Estimates for ideal, clean interfaces

* hexagonal Dy(0001) on hexagonal Hf(0001): surrogate r2SCAN+rVV10 work of separation W_sep 2.98 J/m²
* monoclinic Y2GeO5(10-1) on cubic BaSe(100): surrogate r2SCAN+rVV10 work of separation W_sep 1.06 J/m²
* tetragonal Ti5Te4(110) on orthorhombic ZrSi(010): surrogate r2SCAN+rVV10 work of separation W_sep 1.08 J/m²
* Al3Sc(111)–V-terminated VB2(0001) interface: surrogate r2SCAN+rVV10 (remark: this method has passed no lab check, and failed one on pairs that react) work of separation W_sep 4.12 J/m²
* cubic Rh2P(111) on trigonal La2O3(01-11): surrogate r2SCAN+rVV10 (remark: this method failed a lab check: work of separation) work of separation W_sep 1.14 J/m²
* hexagonal ZrB2(10-11) on monoclinic Ni5Ge3(100): surrogate r2SCAN+rVV10 work of separation W_sep 4.16 J/m²
* orthorhombic ScGe(010) on cubic LaMg3(110): surrogate r2SCAN+rVV10 work of separation W_sep 1.54 J/m²
* Cmcm ScGe2(010) on Pm-3m TmAu(110): surrogate r2SCAN+rVV10 work of separation W_sep 2.45 J/m²
* P4/nmm ZrSiS(001) on P4/nmm LaOF(100): surrogate r2SCAN+rVV10 (remark: this method failed a lab check: work of separation) work of separation W_sep 0.52 J/m²
* cubic HfN(100) on cubic CsH(110): surrogate r2SCAN+rVV10 (remark: this method failed a lab check: work of separation) work of separation W_sep 0.86 J/m²
* Pt3Sn(111) on N-ended TaN(0001) (tungsten carbide structure): surrogate r2SCAN+rVV10 (remark: this method has passed no lab check, and failed one on pairs that react) work of separation W_sep 2.09 J/m²
* P63mc MoN(10-10) on Pmc21 AlInN2(100) [wurtzite (11-20)]: surrogate r2SCAN+rVV10 (remark: this method failed a lab check: work of separation) work of separation W_sep 2.81 J/m²